Surrogate-model predictions

Within surrogate HSE06, the complex formed by a Na interstitial and an O vacancy in theta-alumina (remark: shallow levels aren't counted) is found to have a transition level above valence band (+1/0) of 5.44 eV.

The complex formed by a Li dopant on a Hf site and a B dopant on a Hf site in monoclinic hafnium oxide was studied in surrogate HSE06 (remark: shallow levels aren't counted), where its transition level above valence band (+2/+1) equals 0.58 eV.

The complex formed by a Na interstitial and an As dopant on a Si site in alpha-quartz silica was studied in ML-estimated HSE06 (remark: shallow levels aren't counted), where its transition level above valence band (+1/0) equals 3 eV.

Within ML-HSE06, the complex formed by a Re dopant on a Ga site and an In dopant on a Ga site in gallium nitride (remark: shallow levels aren't counted) is found to have a transition level above valence band (+3/+2) of 0.63 eV.